Task: estimate the ML-DFT-r2SCAN result for Rb2Ga(IO3)6 (R-3).
Answer: estimated band gap with spin-orbit coupling 0.07 eV

Task: estimate the ML-DFT-r2SCAN result for orthorhombic Ru5Sc6 (No. 71).
Answer: elastic constant (C13) 87 GPa